# Estimates from a network trained on simulations for real and hypothetical materials (not calculations)

Compound  Functional  Remark  Unrelaxed work of separation [J/m2]
ZrO$_{2}$/Au$_{3}$Pt interface  ML-r²SCAN  a learned potential made the glass  0.69
HfSiO$_{4}$/crystalline WN interface  ML-r²SCAN  a learned potential made the glass  1.38
ZrO$_{2}$/InRu interface  ML-r²SCAN  a learned potential made the glass  0.50
ZrO$_{2}$/Cr$_{3}$Ta interface  ML-r²SCAN  a learned potential made the glass  3.41